Compound & Space group & Functional & Reflectivity below the band gap \\
\hline
Sb₂O(SO₄)₂ & P4₁2₁2, tetragonal & ML-r2SCAN & 0.09 \\
GeSi₂S₆ & Cmm2, orthorhombic & ML-HSE06 & 0.14 \\
SrSm₂Fe₂O₇ & I4/mmm, tetragonal & ML-r2SCAN+U and HSE06 & 0.14 \\
Zn₂CoO₃Br & P2₁/m, monoclinic & ML-r2SCAN+U and HSE06 & 0.13 \\
KAcO₂ & C2/c, monoclinic & ML-r2SCAN & 0.09 \\
Sr₂Cu₂CoO₂S₂ & I4/mmm, tetragonal & ML-HSE06 & 0.16 \\
C₃ZrO₅ & Cmmm, orthorhombic & ML-HSE06 & 0.08 \\
SnYLiSe₃ & Cmcm, orthorhombic & ML-r2SCAN and r2SCAN+rVV10 & 0.23 \\
Y₃TaO₇ & P1̄, triclinic & ML-r2SCAN & 0.12 \\
K₂Fe(SeO₃)₂ & R3̄m, rhombohedral & ML-HSE06 & 0.08 \\
MgPt₃O₆ & Cmmm, orthorhombic & ML-r2SCAN & 0.27 \\
GaCrO3 & C2/c & ML-HSE06 & 0.11 \\
KGaTe₂ & I4̄2d, tetragonal & ML-HSE06 & 0.17 \\
TlTbTe₂ & R3̄m, rhombohedral & ML-r2SCAN and r2SCAN+rVV10 & 0.25 \\
Sb₂TeSe₂ & P2₁/c, monoclinic & ML-r2SCAN and r2SCAN+rVV10 & 0.35 \\
Sr2VO3(PO4) & Cm & ML-HSE06 & 0.062 \\
KBaMg2SnSb3 & Fmm2 & ML-HSE06 & 0.28 \\
CaGeTe2 & Pmn21 & ML-r2SCAN and r2SCAN+rVV10 & 0.32 \\
BaCa₄Se₅ & C2/m, monoclinic & ML-HSE06 & 0.14 \\
SrCaZnSb₂ & Cmc2₁, orthorhombic & ML-r2SCAN and r2SCAN+rVV10 & 0.28 \\
Pr₃GeO₅(PO₄) & P2₁/c, monoclinic & ML-r2SCAN & 0.10 \\
Ba6InCuB8IrO22 & P1 & ML-HSE06 & 0.08 \\
NiSi₃P₄ & Pmn2₁, orthorhombic & ML-HSE06 & 0.33 \\
SrVS3 & Cmc21 & ML-r2SCAN+rVV10 and HSE06 & 0.20 \\